Surrogate-model predictions

wurtzite GaN, F replacing a N atom paired with a vacant N site
functional: ML-estimated HSE06
binding energy with the Fermi level at mid-gap: -0.69 eV

wurtzite BeO, Cl_O-Hf_Be pair
functional: surrogate HSE06
neutral-state association energy: 2.16 eV